ML-r²SCAN+rVV10 gives Ga15Sn4Ge2Bi12 in P2/m a real part of the dielectric function at 633 nm of -20.4.

ML-r²SCAN+rVV10 gives Li5TiP3 in C2/c a vibrational Helmholtz energy A_vib at 100 K of 51.4 meV/atom.

ML-r²SCAN gives amorphous Co68Ba23Nb9 (remark: a learned potential made the glass) an avg. bond length of 2.976 angstrom.

ML-r²SCAN gives tetragonal Ir2PdZn9 in #123 a maximum on-site magnetic moment of 0.224 μB.

ML-r²SCAN predicts that orthorhombic Tl3Si2GeIr3S12 in #33 has a frequency ω of the strongest infrared-active mode of 470 cm⁻¹.

ML-r²SCAN, against HSE06's band edges predicts that a substitutional vanadium impurity at the indium site in orthorhombic In3Si6As5 in #33 has a deepest defect transition level, from the nearer of the VBM and CBM of 0.306 eV.

ML-r²SCAN+rVV10 shifted to the HSE06 gap predicts that triclinic Cs3RbTa3AgS14 in #2 has a long-wavelength index of refraction of 2.28.

ML-r²SCAN gives NdFGe in P63mc an elastic constant C33 of 129 GPa.